Estimates, from a fitted model

For each compound: ML-estimated elastic constant c11 [GPa]; ML-estimated Debye temperature θ_D [K]
NiTiF6: 56 400
Ta2Fe4Cu2O13: 242 450
Pd4NaSe12: 59 190
NaI0.25Br0.75: 35.9 200
ZnIrSr6V2O14: 148 380
Cr3Mn3Te8O24: 91 310
SrBr2O6: 56 260
Mn0.12Pt0.88: 309 260